Estimates, from a fitted model

For each compound: ML-estimated elastic constant C44 [GPa]; ML-estimated melting temperature [K]; ML-estimated thermal conductivity [W/mK]; ML-estimated Debye characteristic temperature [K]
Au0.3Cu0.7 (Fm-3m) 65 1225 203 270
Ru0.88V0.12 182 2159 41.5 500
Sr3BN3 9.6 1475 3.37 290
CaSi3 (Pm-3m) 51 1219 23.0 510
Nb2CdPb3O9 48.1 1380 1.15 290
In2TlMnAsS6 17.4 1020 0.84 200
Ca7CuGe4 28.1 1467 1.22 330
Mg0.95Pd0.05 18.9 808 77 380